compound, functional, remark, ΔE_form [eV per atom]
glassy yttrium silicon magnesium oxynitride (Y0.42Si0.39Mg0.19O1.124N0.317), ML-DFT (r2SCAN), a learned potential made the glass, -2.87
amorphous Al56La31Ge13 oxide, ML-DFT (r2SCAN), a learned potential made the glass, -3.19
amorphous Ge90Sc10 oxide, ML-DFT (r2SCAN), a learned potential made the glass, -2.21
amorphous As90Y10 oxide, ML-DFT (r2SCAN), a learned potential made the glass, -1.96
glassy silicon lanthanum tantalum oxynitride (Si0.91La0.06Ta0.03O1.395N0.393), ML-DFT (r2SCAN), a learned potential made the glass, -2.47
glassy Si0.45Sr0.34Al0.21Ox, ML-DFT (r2SCAN), a learned potential made the glass, -3.15
glassy Al0.41Si0.3Y0.29Ox, ML-DFT (r2SCAN), a learned potential made the glass, -3.27
glassy Ta0.39Al0.35Si0.26Ox, ML-DFT (r2SCAN), a learned potential made the glass, -2.98
glassy silicon strontium oxynitride (Si0.73Sr0.27O1.368N0.241), ML-DFT (r2SCAN), a learned potential made the glass, -2.72
glassy silicon magnesium yttrium oxynitride (Si0.88Mg0.07Y0.05O0.972N0.622), ML-DFT (r2SCAN), a learned potential made the glass, -2.13
glassy Ge0.28Si0.28Se0.26As0.18, ML-r2SCAN+D3, a learned potential made the glass, -0.08
glassy silicon lanthanum calcium oxynitride (Si0.65La0.19Ca0.16O1.313N0.288), ML-DFT (r2SCAN), a learned potential made the glass, -2.80
glassy S0.74Ge0.12Sb0.08As0.06, ML-r2SCAN+D3, a learned potential made the glass, -0.12
glassy Si0.51Mg0.39Ti0.1Ox, ML-DFT (r2SCAN), a learned potential made the glass, -2.95
glassy S0.73Te0.19Ga0.08, ML-r2SCAN+D3, a learned potential made the glass, -0.04
glassy Sr0.44Si0.35Ta0.21Ox, ML-DFT (r2SCAN), a learned potential made the glass, -3.15
glassy Ga0.94Sr0.06Ox, ML-DFT (r2SCAN), a learned potential made the glass, -2.28
glassy Sc0.61Ti0.39Ox, ML-DFT (r2SCAN), a learned potential made the glass, -3.19
amorphous Mg56Si44 oxide, ML-DFT (r2SCAN), a learned potential made the glass, -2.93
amorphous As27Ge17Si12Se44, ML-r2SCAN+D3, a learned potential made the glass, -0.13
amorphous Si44La24Al20Ta12 oxide, ML-DFT (r2SCAN), a learned potential made the glass, -3.18
glassy magnesium silicon titanium oxynitride (Mg0.62Si0.31Ti0.07O0.809N0.381), ML-DFT (r2SCAN), a learned potential made the glass, -2.30
amorphous Sb48Mg27La25 oxide, ML-DFT (r2SCAN), a learned potential made the glass, -2.54
glassy S0.65Si0.21Te0.14, ML-r2SCAN+D3, a learned potential made the glass, -0.40
glassy Se0.62Ge0.22Te0.16, ML-r2SCAN+D3, a learned potential made the glass, -0.09
amorphous Sb6Si9Te58Se27, ML-r2SCAN+D3, a learned potential made the glass, -0.03
glassy germanium titanium scandium lanthanum oxynitride (Ge0.36Ti0.31Sc0.25La0.08O1.548N0.191), ML-DFT (r2SCAN), a learned potential made the glass, -2.68
amorphous Si75Sc15Fe10 oxynitride with 30% N, ML-DFT (r2SCAN), a learned potential made the glass, -2.33
glassy tantalum silicon titanium oxynitride (Ta0.63Si0.28Ti0.09O2.113N0.135), ML-DFT (r2SCAN), a learned potential made the glass, -2.79
glassy Ge0.41S0.4Sb0.1Te0.09, ML-r2SCAN+D3, a learned potential made the glass, -0.10
amorphous Si91La9 oxide, ML-DFT (r2SCAN), a learned potential made the glass, -2.99
glassy Se0.42Ge0.37In0.16As0.05, ML-r2SCAN+D3, a learned potential made the glass, -0.21